Machine-learning estimates for materials that may not exist (not first-principles results):

InAs/MgSeTe (Te fraction 0.75) heterojunction (substrate: Hg$_{0.3125}$Mg$_{0.6875}$Te(001)) by ML-HSE06 + spin-orbit coupling (remark: this method failed a lab check) -> band offset CBM(MgSe$_{0.25}$Te$_{0.75}$) − CBM(InAs) 1.72 eV